Approximate values from a learned model for known or invented materials.

ML-r2SCAN+rVV10 and r2SCAN run on Sr2CaAs2 in Cmc21 finished: C44 = 20 GPa
ML-DFT-r2SCAN run on AlCo4Ni6Pt in P3m1 finished: C44 = 74 GPa
ML-r2SCAN+U run on NH5InSe2O7 in P222 finished: C44 = 18 GPa
ML-r2SCAN+rVV10 run on Sr3SnN in Pm-3m finished: C44 = 32 GPa
ML-DFT-r2SCAN run on TcNi4Pt3 in P4/mmm finished: C44 = 118 GPa
ML-r2SCAN+rVV10 run on MnSn29Hg7Te14Se10 in I-4 finished: C44 = 21 GPa
ML-DFT-r2SCAN run on Ba2AlB18 in P4/mmm finished: C44 = 92 GPa
ML-DFT-r2SCAN run on Y2KAl in Fm-3m finished: C44 = 24 GPa
ML-DFT-r2SCAN run on UFe6SnS17 in I4/mmm finished: C44 = 62 GPa
ML-r2SCAN+rVV10 run on Ag2CdSI2 in Cmc21 finished: C44 = 4 GPa
ML-DFT-r2SCAN run on La6O8S in R-3 finished: C44 = 40 GPa
ML-DFT-r2SCAN run on Sr13Ag2 in P-1 finished: C44 = 9 GPa
ML-DFT-r2SCAN run on La4Ag2Se in C2/m finished: C44 = 22 GPa
ML-DFT-r2SCAN run on TiNbGeC in P63mc finished: C44 = 143 GPa
ML-DFT-r2SCAN run on Nb5W4 in I4/mmm finished: C44 = 56 GPa
ML-r2SCAN+U run on TiCr3Sb3O10 in I-42m finished: C44 = 46 GPa
ML-DFT-r2SCAN run on La3Mg7Pt4 in C2/m finished: C44 = 30 GPa
ML-r2SCAN+U run on Cs2NaGaF6 in I-4 finished: C44 = 17 GPa
ML-DFT-r2SCAN run on Y2Si2In in Cmmm finished: C44 = 54 GPa
ML-DFT-r2SCAN run on CrPd2Se4 in C2/m finished: C44 = 28 GPa
ML-r2SCAN+rVV10 run on NbTe2I2 in P-1 finished: C44 = 10 GPa
ML-r2SCAN+rVV10 run on Ca2UTa3Ti3 in P4/mmm finished: C44 = 32 GPa
ML-r2SCAN+U run on NbMnF6 in P-1 finished: C44 = 27 GPa
ML-r2SCAN+rVV10 run on NbIBr3 in Immm finished: C44 = 6 GPa
ML-DFT-r2SCAN run on Zr6ZnBi2 in P-62m finished: C44 = 68 GPa
ML-r2SCAN+U run on Mn6FeO8 in Fm-3m finished: C44 = 69 GPa
ML-DFT-r2SCAN run on Y2Pt2Sn in Immm finished: C44 = 29 GPa
ML-DFT-r2SCAN run on BaAg2MgF6 in P21/c finished: C44 = 20 GPa
ML-r2SCAN+rVV10 run on C14H8N2O6U in P-1 finished: C44 = 10 GPa
ML-r2SCAN+rVV10 run on SrNiS in Imm2 finished: C44 = 32 GPa
ML-r2SCAN+rVV10 run on C10Br10LiIO3 in C2 finished: C44 = 7 GPa
ML-r2SCAN+U run on CuPbTeO6 in P-31c finished: C44 = 41 GPa